Estimated by a model fitted to DFT

1. P21/m Ir4Si5(100) on P63/mmc Zr(10-10): estimated r2SCAN+rVV10 separation work 4.01 J/m²
2. Pm-3m TaIr3(111) on Pm-3m LiTl(111): estimated r2SCAN+rVV10 separation work 2.8 J/m²
3. NbAu$_2$(11-20) (P6/mmm)/V$_3$B$_4$(110) (Immm): estimated r2SCAN+rVV10 separation work 3.92 J/m²
4. NbSe$_3$(001) (P2$_1$/m)/ZrTe$_3$(001) (P2$_1$/m): estimated r2SCAN+rVV10 separation work 0.32 J/m²
5. P21/c Pd7Se2(001) on P42/mnm SnO2(100): estimated r2SCAN+rVV10 (remark: this method failed a lab check: work of separation) separation work 0.88 J/m²
6. YScO$_3$(100) (Pnma)/Mg$_2$Ge(110) (Fm-3m): estimated r2SCAN+rVV10 separation work 1.28 J/m²
7. Pm-3m HfRu(110) on P63/mmc Ti3SiC2(10-12): estimated r2SCAN+rVV10 separation work 4.01 J/m²
8. Pm-3m MgAu(110) on I4/mmm WSi2(110): estimated r2SCAN+rVV10 separation work 2.33 J/m²
9. interface between Mg(0001) and polar orthorhombic hafnia-structured ZrO$_2$(210): estimated r2SCAN+rVV10 (remark: this method failed a lab check: a work of adhesion's change between two substrates) ideal work of separation (W$_{sep}$) 1.14 J/m²
10. C2/c GdNbO4(010) on P-3m1 Nd2O3(01-11): estimated r2SCAN+rVV10 separation work 1.34 J/m²
11. Pa(101) (I4/mmm)/Mo$_2$GaC(10-12) (P6$_3$/mmc): estimated r2SCAN+rVV10 separation work 4.43 J/m²
12. YIr$_2$(111) (Fd-3m)/V$_3$B$_2$(110) (P4/mbm): estimated r2SCAN+rVV10 separation work 4.17 J/m²
13. LuPd(100) (Pm-3m)/Nb$_3$B$_2$(111) (P4/mbm): estimated r2SCAN+rVV10 separation work 3.67 J/m²
14. Nb$_2$B$_3$(010) (Cmcm)/Pt(100) (Fm-3m): estimated r2SCAN+rVV10 separation work 5.5 J/m²
15. P63mc Ru7B3(0001) on P-3m1 AgScSe2(10-10): estimated r2SCAN+rVV10 (remark: this method failed a lab check: work of separation) separation work 2.53 J/m²
16. CsAu(110) (Pm-3m)/InN(11-20) (P6$_3$mc): estimated r2SCAN+rVV10 separation work 0.71 J/m²